Estimates for ideal, clean interfaces

Crystal	Theory	Remark	Result
zinc-blende BN(110) on top of tetragonal Sr3SiO5(101)	ML-predicted r²SCAN+rVV10	-	work of separation (WoS) 1.51 J m-2
cubic HfRu(110) on top of tetragonal Zr2Si(101)	ML-predicted r²SCAN+rVV10	-	work of separation (WoS) 3.39 J m-2
trigonal Ag2F(01-11) on top of B32 LiGa(110)	ML-predicted r²SCAN+rVV10	-	work of separation (WoS) 2.15 J m-2
cubic Ar(111) on top of TiO2(101) [I4_1/amd]	ML-predicted r²SCAN+rVV10	-	work of separation (WoS) 0.15 J m-2
tetragonal Ti5Si4(101) on top of tetragonal Ca4Sb2O(001)	ML-predicted r²SCAN+rVV10	this method failed a lab check: work of separation	work of separation (WoS) 1.16 J m-2
Cu3Au-type NbIr3(111) on top of tetragonal NbRu(110)	ML-predicted r²SCAN+rVV10	-	work of separation (WoS) 5.34 J m-2
bct In(101) on top of hexagonal CaP(10-10)	ML-predicted r²SCAN+rVV10	this method failed a lab check: work of separation	work of separation (WoS) 1.12 J m-2
cubic PbS(110) on top of cubic Rb2SnCl6(110)	ML-predicted r²SCAN+rVV10	-	work of separation (WoS) 0.24 J m-2
cubic CsPbBr3(100) on top of spinel ZnRh2O4(100)	ML-predicted r²SCAN+rVV10	-	work of separation (WoS) 1.07 J m-2
rhombohedral perovskite LaCuO3(10-14) on top of tetragonal MoSi2(001)	ML-predicted r²SCAN+rVV10	-	work of separation (WoS) 3.39 J m-2
tetragonal Hf2Si(001) on top of cubic AuZn(110)	ML-predicted r²SCAN+rVV10	-	work of separation (WoS) 3.72 J m-2
Fm-3m TiC(100) on I-42d CuInTe2(001)	ML-predicted r²SCAN+rVV10	this method failed a lab check: work of separation	work of separation (WoS) 0.97 J m-2
hexagonal Hf(0001) on top of orthorhombic Nb3B4(001)	ML-predicted r²SCAN+rVV10	-	work of separation (WoS) 4.32 J m-2
Mg(0001) on HfGeO4(112)	ML-predicted r²SCAN+rVV10	this method failed a lab check: a work of adhesion's change between two substrates	interfacial cleavage energy 2.08 J m-2
tetragonal KInTe2(110) on top of tetragonal Pb2ZrTiO6(100) [perovskite (110)]	ML-predicted r²SCAN+rVV10	-	work of separation (WoS) 0.7 J m-2
tetragonal MnIr(110) on top of tetragonal BaMoO4(112)	ML-predicted r²SCAN+rVV10	this method failed a lab check: work of separation	work of separation (WoS) 1.14 J m-2
Au(001) on B-ended AlB2(0001) (aluminium diboride structure)	ML-predicted r²SCAN+rVV10	this method has passed no lab check, and failed one on pairs that react	interfacial cleavage energy 2.12 J m-2
Rh(001) on Mo-terminated SrMoO3(001)	ML-predicted r²SCAN+rVV10	this method has passed no lab check, and failed one on pairs that react	interfacial cleavage energy 3.01 J m-2
Fm-3m PbS(100) on P21/c ZrO2(110)	ML-predicted r²SCAN+rVV10	-	work of separation (WoS) 0.88 J m-2
cubic InP(111)B on top of hexagonal Na3P(0001)	ML-predicted r²SCAN+rVV10	-	work of separation (WoS) 1.16 J m-2
body-centered cubic Mo(110) on top of tetragonal YB4(001)	ML-predicted r²SCAN+rVV10	-	work of separation (WoS) 3.64 J m-2
orthorhombic NiSi(011) on top of hexagonal NiSb(10-10)	ML-predicted r²SCAN+rVV10	-	work of separation (WoS) 2.37 J m-2
D8m W5Si3(100) on top of trigonal ZrTe2(0001)	ML-predicted r²SCAN+rVV10	-	work of separation (WoS) 1.18 J m-2
orthorhombic SrSn(111) on top of tetragonal Ti2N(111)	ML-predicted r²SCAN+rVV10	-	work of separation (WoS) 2.15 J m-2